Machine-learning estimates, not calculations

Compound & Method & Remark & Work of separation [J/m²] \\
\hline
β-W(100) on top of HfSiS(001) & ML-r2SCAN+rVV10 & - & 2.5 \\
FeSn(0001) on top of Tm(10$\bar{1}$0) & ML-r2SCAN+rVV10 & - & 3 \\
NdGa$_2$(10$\bar{1}$2) on top of ZnIn$_2$Te$_4$(100) & ML-r2SCAN+rVV10 & this method failed a lab check: work of separation & 1.4 \\
ZnSe(111)B on top of BaAl$_2$O$_4$(0001) & ML-r2SCAN+rVV10 & - & 1.2 \\
cubic CdS(110) on top of ZnAl$_2$S$_4$(110) & ML-r2SCAN+rVV10 & - & 0.5 \\
Ti$_4$O$_5$(001) on top of Zn(0001) & ML-r2SCAN+rVV10 & - & 1.3 \\
Pt$_3$Sn(111) on top of ε-TaN-type TaN(11$\bar{2}$0) & ML-r2SCAN+rVV10 & this method has passed no lab check, and failed one on pairs that react & 1.5 \\
RuAl(110) on top of PdSi(111) & ML-r2SCAN+rVV10 & this method has passed no lab check, and failed one on pairs that react & 3.6 \\
Zr(0001) on top of K$_2$Te(110) & ML-r2SCAN+rVV10 & this method failed a lab check: work of separation & 0.9 \\
Ti$_2$O(10$\bar{1}$0) on top of HfSi(001) & ML-r2SCAN+rVV10 & - & 3.6 \\
Pm-3m YZn(100) on R-3m NaInS2(10-11) & ML-r2SCAN+rVV10 & this method failed a lab check: work of separation & 2.6 \\
K(100) on top of YGe$_3$(010) & ML-r2SCAN+rVV10 & - & 1.3 \\
Nb$_2$B$_3$(010) on top of TaB$_2$(10$\bar{1}$1) & ML-r2SCAN+rVV10 & - & 3.8 \\
MgAu(111) on top of AlF$_3$(0001) & ML-r2SCAN+rVV10 & this method failed a lab check: work of separation & 1.2 \\
RbO(011) on top of InGaP$_2$(112) [zincblende (110)] & ML-r2SCAN+rVV10 & - & 0.3 \\
Pm-3m LaPd3(110) on Im-3m V(110) & ML-r2SCAN+rVV10 & - & 4.2 \\
Ir(110) on top of Th$_3$N$_4$(01$\bar{1}$5) & ML-r2SCAN+rVV10 & this method failed a lab check: work of separation & 2.7 \\
Be(0001) on top of SrWO$_4$(001) & ML-r2SCAN+rVV10 & this method failed a lab check: work of separation & 0.5 \\
SrAg$_5$(0001) on top of Na(100) & ML-r2SCAN+rVV10 & - & 1.1 \\
Fe(110) on top of TiSi(001) & ML-r2SCAN+rVV10 & - & 3.7 \\
YGe(010) on top of Ni$_2$In$_3$(01$\bar{1}$1) & ML-r2SCAN+rVV10 & - & 1.8 \\
Zn(0001) on top of polar orthorhombic hafnia-type HfO$_2$(100) & ML-r2SCAN+rVV10 & this method failed a lab check: a work of adhesion's change between two substrates & 0.6 \\
Ti(0001) on top of OsO$_2$(101) & ML-r2SCAN+rVV10 & this method has passed no lab check, and failed one on pairs that react & 6.7 \\
CoAl(110) on ZrO2(110) (polar orthorhombic hafnia structure) & ML-r2SCAN+rVV10 & this method failed a lab check: a work of adhesion's change between two substrates & 1.8 \\
PtSi(100) on top of Ni$_2$Ge(100) & ML-r2SCAN+rVV10 & - & 2.7 \\
Bi$_4$Si$_3$O$_{12}$(100) on top of NaI(100) & ML-r2SCAN+rVV10 & - & 0.4 \\
Fd-3m LaNi2(111) on Pm-3m RbCaF3(110) & ML-r2SCAN+rVV10 & this method failed a lab check: work of separation & 0.8 \\
CuPd(110) on top of RuO$_2$(110) & ML-r2SCAN+rVV10 & this method has passed no lab check, and failed one on pairs that react & 1.8 \\
Ni$_3$N(0001) on top of AlP(111)B & ML-r2SCAN+rVV10 & this method failed a lab check: work of separation & 3.3 \\
LaPb$_3$(110) on top of TiIr$_3$(110) & ML-r2SCAN+rVV10 & - & 3 \\
MgB$_2$(10$\bar{1}$1) on top of BaPdS$_2$(110) & ML-r2SCAN+rVV10 & this method failed a lab check: work of separation & 1.2 \\
P63/mmc Hf(0001) on P21/c MoO2(10-1) & ML-r2SCAN+rVV10 & - & 4.1 \\